{"formula": "NiCu", "sg": "R-3m", "case": "(01-18) surface", "xc": "ML-r²SCAN", "energy of sulfur adsorption with the regularized-restored SCAN (r²SCAN) functional [eV]": -2.2}
{"formula": "orthorhombic Ge₁₁Bi₈", "sg": "Pnma, orthorhombic", "case": "(101) face", "xc": "ML-RPBE", "adsorption energy of OH calculated with the RPBE functional [eV]": -0.1}
{"formula": "monoclinic Pt₆Ge₅In", "sg": "P2/m, monoclinic", "case": "(001) face", "xc": "ML-r²SCAN", "energy of sulfur adsorption with the regularized-restored SCAN (r²SCAN) functional [eV]": -0.3}
{"formula": "cubic MgRhCuSn intermetallic", "sg": "F4̄3m, cubic", "case": "(110) face", "xc": "ML-RPBE", "ΔE_O (RPBE) [eV]": 0.1}